Output of a DFT surrogate for materials that may not exist (not simulated directly)

Calculations on Al₀.₀₆₂₅Ga₀.₉₃₇₅P₀.₅Sb₀.₅/GaP₀.₅₆₂₅As₀.₄₃₇₅ (substrate: GaP(001)) with ML-HSE06 + spin-orbit coupling (remark: this method failed a lab check) yield a conduction band offset (GaAs₀.₄₃₇₅P₀.₅₆₂₅ relative to Al₀.₀₆₂₅Ga₀.₉₃₇₅P₀.₅Sb₀.₅) of 0.3 eV.
With ML-r²SCAN+rVV10 with HSE06 band edges, we obtain for BiO₂(100) [C2/c] contacted by Cu(110) [Fm3̄m] (remark: this method failed a lab check) a ΦBn of 0.4 eV.
Calculations on Cs1 Mg1 P1 (space group P4/nmm) with ML-r²SCAN+rVV10 yield a static k value of 11.
With ML-r²SCAN+rVV10, we obtain for Bi3 Cs3 Pa1 Se8 (space group R3̄m) a shear modulus of 17 GPa.
Calculations on Br1 Ge1 La1 (space group P3̄m1) with ML-r²SCAN+rVV10 yield a shear modulus of 14 GPa.
Calculations on As4 Si1 Te7 (space group P3̄m1) with ML-HSE06 yield a predicted band gap of 0.2 eV.
With ML-r²SCAN+rVV10, we obtain for Zr(0001)/S-terminated Ti₂SC(0001) (remark: this method failed a lab check) a work of separation of 3.7 J m⁻².
With ML-r²SCAN with HSE06 band edges, we obtain for the interface between CoGa and N-terminated diamond(100) (remark: this method failed a lab check) a ΦBn of 3.2 eV.
With ML-r²SCAN on a learned potential's paths, we obtain for Sr vacancy (v_Sr) diffusion in Se4 Sr1 Te1 (space group I4₁/a) (ion charge: 2, path: the easiest) a migration energy ΔEm of 1.1 eV.
Calculations on Al14 Ge2 Na3 (space group I4/mmm) with ML-r²SCAN+rVV10 yield a formation enthalpy of 0.0 eV per atom.
Calculations on BaSiF₆(101̄0) [R3̄m] on a PbSe(100) [Fm3̄m] substrate with ML-r²SCAN+rVV10 with HSE06 band edges yield a valence band offset (BaSiF₆ relative to PbSe) of -6.0 eV.
Calculations on the C₁₂H₈IN₃(102̄) surface (space group P1̄) with ML-r2SCAN yield an IP of 5.4 eV.